ML-r²SCAN gives Ta2Nb3V3Zn16 in P3m1, no. 156 a root-mean-square Fermi velocity of 2.68 ×10⁵ m/s.
ML-r²SCAN predicts that La5Os3Pt18Rh2Au12 in R-3m, no. 166 has a root-mean-square Fermi velocity of 2.94 ×10⁵ m/s.